crystal	symmetry	functional	result
Hf2Zr2SbAuBr20	No. 1	ML-r2SCAN+rVV10	formation energy with spin-orbit coupling -1.34 eV/atom
La8Co3	No. 148	ML-r²SCAN	states at Fermi level with spin-orbit coupling 0.94 per eV per atom